Machine-learning estimates, not calculations

[surrogate r2SCAN+rVV10] CoSi(111) with a NdMg2(111) overlayer: interfacial work of separation = 3.6 J m-2
[surrogate r2SCAN+rVV10] Fd-3m HfW2(100) on I-42m Cu2CdSiTe4(001) (remark: this method failed a lab check: work of separation): interfacial work of separation = 2.9 J m-2
[surrogate r2SCAN+rVV10] P6/mmm CoSn(20-21) on Pmc21 AlInN2(110) [wurtzite (10-10)] (remark: this method failed a lab check: work of separation): interfacial work of separation = 1.7 J m-2
[surrogate r2SCAN+rVV10] Hf(10-10) with a Ni3Sn4(001) overlayer: interfacial work of separation = 3.2 J m-2
[surrogate r2SCAN+rVV10] R-3m Pt3Te4(0001) on Pm-3m Pd3Sn(110): interfacial work of separation = 1.8 J m-2
[surrogate r2SCAN+rVV10] Fm-3m ScSb(100) on I-4 ZnGa2Te4(100) (remark: this method failed a lab check: work of separation): interfacial work of separation = 0.4 J m-2
[surrogate r2SCAN+rVV10] In(101) with a LaGa2(0001) overlayer: interfacial work of separation = 2 J m-2
[surrogate r2SCAN+rVV10] Tb2O2Te(103) with a WN(10-12) overlayer (remark: this method failed a lab check: work of separation): interfacial work of separation = 2.1 J m-2
[surrogate r2SCAN+rVV10] ThOSe(001) with a ScAs(100) overlayer (remark: this method failed a lab check: work of separation): interfacial work of separation = 1.1 J m-2
[surrogate r2SCAN+rVV10] Ag(110) with a Ta3B2(100) overlayer: interfacial work of separation = 2.6 J m-2
[surrogate r2SCAN+rVV10] MgAl2O4(110) with a Li2Se(110) overlayer: interfacial work of separation = 1.3 J m-2
[surrogate r2SCAN+rVV10] Pm-3m Ti3AlN(100) on Im-3m Ra(100): interfacial work of separation = 0.9 J m-2
[surrogate r2SCAN+rVV10] BiOCl(001) with a LaRh2(100) overlayer (remark: this method failed a lab check: work of separation): interfacial work of separation = 0.9 J m-2
[surrogate r2SCAN+rVV10] CdCl2(0001) with a RbPrSe2(0001) overlayer: interfacial work of separation = 0.2 J m-2
[surrogate r2SCAN+rVV10] Nb3Te(111) with a Ti5Si3(0001) overlayer: interfacial work of separation = 4.2 J m-2
[surrogate r2SCAN+rVV10] BaAgP(10-10) with a TaC(100) overlayer (remark: this method failed a lab check: work of separation): interfacial work of separation = 0.9 J m-2
[surrogate r2SCAN+rVV10] Zn(0001) on MoSi2(101) (molybdenum disilicide structure) (remark: this method has passed no lab check, and failed one on pairs that react): interfacial work of separation = 1.9 J m-2
[surrogate r2SCAN+rVV10] MgBe2N2(10-11) with an Ir3Si4(100) overlayer (remark: this method failed a lab check: work of separation): interfacial work of separation = 1.1 J m-2
[surrogate r2SCAN+rVV10] Mo3Te4(11-20) with a hexagonal NbN(10-11) overlayer: interfacial work of separation = 1.7 J m-2
[surrogate r2SCAN+rVV10] ZrSi(010) with a Cr(111) overlayer: interfacial work of separation = 3.1 J m-2
[surrogate r2SCAN+rVV10] ZnF2(100) with a ScPt(111) overlayer (remark: this method failed a lab check: work of separation): interfacial work of separation = 1.8 J m-2
[surrogate r2SCAN+rVV10] film of Cu3Au(111) on ZrC(110) (remark: this method has passed no lab check, and failed one on pairs that react): interfacial work of separation = 3.5 J m-2
[surrogate r2SCAN+rVV10] TiN(001) on MoO2(−101) (tugarinovite structure) (remark: this method has passed no lab check, and failed one on pairs that react): interfacial work of separation = 2 J m-2
[surrogate r2SCAN+rVV10] monoclinic HfO2(10-1) with a BeF2(10-10) overlayer: interfacial work of separation = 1.8 J m-2
[surrogate r2SCAN+rVV10] YH2(111) with a LaB6(111) overlayer: interfacial work of separation = 1.5 J m-2
[surrogate r2SCAN+rVV10] P42/mnm FeF2(001) on P42/mnm SnO2(100): interfacial work of separation = 1.2 J m-2
[surrogate r2SCAN+rVV10] NbIr3(111) with a Rh(110) overlayer: interfacial work of separation = 4.8 J m-2
[surrogate r2SCAN+rVV10] Rh(001) on BaO(001) (rock salt structure) (remark: this method failed a lab check: a work of adhesion's change between two substrates): interfacial work of separation = 1.3 J m-2
[surrogate r2SCAN+rVV10] WC(11-20) with a Ni3Ge(110) overlayer: interfacial work of separation = 4.6 J m-2
[surrogate r2SCAN+rVV10] Ti8C5(01-12) with a ZrTe3(001) overlayer: interfacial work of separation = 1.9 J m-2
[surrogate r2SCAN+rVV10] SnF4(001) with a HfN(100) overlayer (remark: this method failed a lab check: work of separation): interfacial work of separation = 2.3 J m-2
[surrogate r2SCAN+rVV10] BaO(100) with a ZrSiS(001) overlayer (remark: this method failed a lab check: work of separation): interfacial work of separation = 0.5 J m-2